Estimates, from a fitted model

# ML-estimated formation enthalpy [eV per atom]
divanadium nitride: -0.95
SmYS3: -2.37
PbBr3: -0.78
Cd2Si: 0.02
AlBrO: -2.54
Sn2Sr: -0.53
WGa: -0.03
Rh2.85Pt0.15W: -0.25
Ni15P2: -0.22
Ir3Ti3Zr: -0.83
GaTiSn2: -0.33
Co3MgO7: -1.42
AsNO: -0.47
Cu7Si2Ag9Se12: -0.25
BiCuSe2: -0.31
Pd5Sb3: -0.51